Neural-network predictions for possibly hypothetical materials.

ML-r2SCAN gives Ge3MoN4 (space group Pnc2) an energy of formation of -0.17 eV per atom.
ML-r2SCAN gives Al₃Pb₂F₁₇ (space group C2, monoclinic) an energy of formation of -2.99 eV per atom.
ML-r2SCAN+rVV10 gives Rb₂ThO₃ (space group P4₂/mnm, tetragonal) an energy of formation of -2.77 eV per atom.
ML-r2SCAN gives Ba₃Si₃AgPd₃Pt₃ (space group F-43m, cubic) an energy of formation of -0.72 eV per atom.
ML-r2SCANh gives Ag₈GaAl₇S₁₆ (space group I-4, tetragonal) an energy of formation of -0.91 eV per atom.
ML-r2SCAN+rVV10 gives NbOBr₂Cl (space group P-42₁m, tetragonal) an energy of formation of -1.71 eV per atom.
ML-r2SCAN gives La₂TaTi₃Ga₈Mo₈ (space group Immm, orthorhombic) an energy of formation of -0.34 eV per atom.
ML-r2SCAN+U gives BaRuF6 (space group R-3) an energy of formation of -2.93 eV per atom.
ML-r2SCAN predicts that Hg₂GeTe₄ (space group I-42m, tetragonal) has an energy of formation of -0.13 eV per atom.
ML-r2SCAN predicts that Na₂La₂O₂TeSe (space group P4mm, tetragonal) has an energy of formation of -2.54 eV per atom.
ML-r2SCAN predicts that Hf5ZrCo6 (space group Cm) has an energy of formation of -0.29 eV per atom.
ML-r2SCAN+rVV10 predicts that Mn₄Cu₄SeS₃ (space group P1, triclinic) has an energy of formation of -0.50 eV per atom.
ML-r2SCAN predicts that Rh₄Ti₃Sb (space group I4/mmm, tetragonal) has an energy of formation of -0.75 eV per atom.
ML-r2SCAN+rVV10 predicts that CuNiFeS4 (space group C2/m) has an energy of formation of -0.41 eV per atom.
ML-r2SCAN predicts that Cu₃(SbO₄)F₃ (space group P-1, triclinic) has an energy of formation of -1.40 eV per atom.
ML-r2SCAN gives Cd₂TeS (space group R3m, rhombohedral) an energy of formation of -0.62 eV per atom.
ML-optB86b-vdW predicts that AsTe₂ (space group C2, monoclinic) has an energy of formation of 0.04 eV per atom.
ML-r2SCAN gives LaGdO₂ (space group R-3m, rhombohedral) an energy of formation of -3.04 eV per atom.
ML-r2SCAN predicts that Li₉SbAs₂ (space group P4/nmm, tetragonal) has an energy of formation of -0.80 eV per atom.
ML-r2SCAN gives ScCaNi₂ (space group Pmmn, orthorhombic) an energy of formation of -0.24 eV per atom.
ML-r2SCAN gives CaThZr₂ (space group R-3m, rhombohedral) an energy of formation of 0.13 eV per atom.
ML-r2SCAN gives NbMnAl₂ (space group P4/mmm, tetragonal) an energy of formation of -0.32 eV per atom.
ML-r2SCAN gives Ta₃Ti₆NbMo₂ (space group P-1, triclinic) an energy of formation of -0.01 eV per atom.
ML-r2SCAN predicts that Pt₅Rh₄Au₄Pd (space group Cmmm, orthorhombic) has an energy of formation of 0.02 eV per atom.